Rough figures, taken from calculations and perturbed at random

approximate HSE06 predicts that the Al_Mg-V_O complex in MgO (space group Fm-3m) has a reaction energy gain for Al_Mg(+1) + v_O(+1) → Al_Mg–v_O(+2) of 0.04 eV.

approximate HSE06 predicts that a nearest-neighbor pair of substitutional lanthanum on the strontium sublattice and a F_O substitution in tetragonal SrTiO3 (remark: sensitive to the host's soft mode; the perfect host can distort, which the reference lacks) has a binding energy of the neutral pair of -0.36 eV.

approximate HSE06 gives the first-neighbour pair formed by a single Sr atom replacing Zr and Ca at a site normally held by Zr in m-ZrO2 (remark: the host may rearrange around Ca_Zr–Sr_Zr(+1); a lower state of Ca_Zr–Sr_Zr(+1) may be missing; the host may rearrange around Ca_Zr(0); the host may rearrange around Sr_Zr(0)) a fixed-charge binding energy (q = +1) of 2.35 eV.

approximate HSE06 gives W substituting for In with an interstitial H atom as its nearest neighbour in bixbyite In2O3 a defect-pair binding energy for W_In(+3) + H_i(+1) → W_In–H_i(+4) of -0.61 eV.

approximate HSE06 predicts that the F_O-O_i complex in C-type Y2O3 (remark: the host may rearrange around F_O–O_i(+2)) has a binding energy evaluated at the host's own trapped hole's level of -0.41 eV.

approximate HSE06 gives In on the Ga sublattice and one Fe atom in place of a host Ga atom on neighbouring sites in wurtzite GaN a charge-conserving binding energy for Fe_Ga(0) + In_Ga(0) + h⁺ → Fe_Ga–In_Ga(+1) of 0.03 eV.

approximate HSE06 predicts that an extra, interstitial H atom beside Ge in place of one C atom in C (space group Fd-3m) has a binding energy (Fermi level at the conduction band's bottom) of -0.43 eV.

approximate HSE06 gives the nearest-neighbour pair of substitutional O on the P site and O at a site normally held by P in zinc-blende GaP (space group F-43m) a pair binding energy (O_P(+1) + O_P(+1) → O_P–O_P(+2)) of 0.41 eV.